A fitted model's guesses for known or invented materials (not first-principles results):

Calculations on ZnCu2GaTi [P2_1/m, No. 11] with ML-DFT (r2SCAN) yield an interband contribution to ε2 at 1.25 eV of 28.4.
Calculations on Li4ZnP2 [R-3m] with ML-r2SCAN+rVV10 shifted to the HSE06 gap yield a n⊥c (λ = 589 nm) of 2.61.